Surrogate-model predictions

At the ML-estimated r2SCAN+rVV10 level, tetragonal protactinium(101)/hexagonal YCu5(11-21) shows a work of separation (WoS) of 3.5 J/m^2.

At the ML-estimated r2SCAN+rVV10 level, cubic K3OI(110)/cubic gadolinium titanate (110) shows a work of separation (WoS) of 0.6 J/m^2.

According to ML-estimated r2SCAN+rVV10, cubic VRh3(110)/cubic magnesium scandium sulfide (110) (remark: this method failed a lab check: work of separation) has a work of separation (WoS) of 2.3 J/m^2.

At the ML-estimated r2SCAN+rVV10 level, tetragonal copper indium diselenide (110)/rhombohedral gallium germanium telluride (0001) shows a work of separation (WoS) of 0.2 J/m^2.

At the ML-estimated r2SCAN+rVV10 level, cubic MgAg(100)/tetragonal indium(110) shows a work of separation (WoS) of 1.8 J/m^2.

According to ML-estimated r2SCAN+rVV10, cubic niobium(110)/cubic lithium telluride (111) (remark: this method failed a lab check: work of separation) has a work of separation (WoS) of 0.9 J/m^2.

At the ML-estimated r2SCAN+rVV10 level, titanium disilicide (001) (Fddd)/hexagonal niobium diboride (0001) shows a work of separation (WoS) of 4.8 J/m^2.

According to ML-estimated r2SCAN+rVV10, Fm-3m HfN(100) on I4/mmm Y2BiO2(103) has a work of separation (WoS) of 1.6 J/m^2.

According to ML-estimated r2SCAN+rVV10, P21 Te2O5(100) on I4/mmm Sr2TiO4(001) has a work of separation (WoS) of 0.9 J/m^2.

At the ML-estimated r2SCAN+rVV10 level, tetragonal molybdenum dioxide (101)/hexagonal yttrium diboride (11-20) shows a work of separation (WoS) of 2.7 J/m^2.

According to ML-estimated r2SCAN+rVV10, cubic LuPd(110)/hexagonal Yb3Si5(10-11) has a work of separation (WoS) of 2.4 J/m^2.

According to ML-estimated r2SCAN+rVV10, tetragonal Pd4Se(001)/cubic YAg(100) has a work of separation (WoS) of 4.9 J/m^2.